Output of a DFT surrogate (not calculations)

Al in I41/amd, dilute Si solute by ML-r2SCAN meta-GGA → heat of solution with respect to the pure elemental solute 0.62 eV
cubic Pb<sub>2</sub>GdAl<sub>3</sub>O<sub>8</sub> in Pn-3m, no. 224 by ML-HSE06 hybrid DFT → electronic dielectric constant 3.54
orthorhombic Mg<sub>4</sub>Ru<sub>3</sub>Pd in Pmmm, no. 47 by ML-r2SCAN meta-GGA → estimated band gap 0.00 eV
orthorhombic SnZrO<sub>4</sub> in Cmmm, no. 65, O-site vacancy (V<sub>O</sub>) by ML-DD-RSH-CAM (remark: further charges may be stable) → charge-state transition level (+/0) referenced to the VBM 3.63 eV
In<sub>0.125</sub>Ga<sub>0.875</sub>As/Al<sub>0.0625</sub>Ga<sub>0.9375</sub>As<sub>0.4375</sub>P<sub>0.5625</sub> heterojunction, pseudomorphic on GaSb(001) by ML-HSE06+SOC (remark: this method failed a lab check) → conduction-band edge of Al<sub>0.0625</sub>Ga<sub>0.9375</sub>As<sub>0.4375</sub>P<sub>0.5625</sub> above that of In<sub>0.125</sub>Ga<sub>0.875</sub>As 0.30 eV
diamond(100) covered by La<sub>4</sub>Rh<sub>3</sub> by ML-r²SCAN with HSE06 band edges (remark: this method failed a lab check) → n-type Schottky barrier height 4.30 eV
LaMgGa11O19 in P63mc by ML-HSE06 hybrid DFT → formation energy per atom -2.15 eV atom⁻¹
rhombohedral BaMn<sub>3</sub>S<sub>4</sub> in R-3m, no. 166 by ML-HSE06 hybrid DFT (remark: without LO-TO splitting) → highest Γ-point phonon frequency 309 cm-1
SrCu4Ag in Cmmm, (010) surface by an ML model of the study of adsorption in HSE06 (starting from r²SCAN's structures) → HSE06 adsorption energy of S -2.14 eV
orthorhombic LuCuZrS<sub>4</sub> in Imma, no. 74, at 300 K by ML-r²SCAN+rVV10 → monoisotopic lattice thermal conductivity 3.8 W/mK
Pm-3m Ni3Ge(100) on P42/nmc ZrO2(001) by ML-r²SCAN+rVV10 with HSE06 band edges (remark: this method failed a lab check) → n-type Schottky barrier height 1.39 eV
triclinic C<sub>7</sub>H<sub>5</sub>NO<sub>5</sub>Sr in P-1, no. 2 by ML-r²SCAN+rVV10 → formation energy per atom -0.86 eV atom⁻¹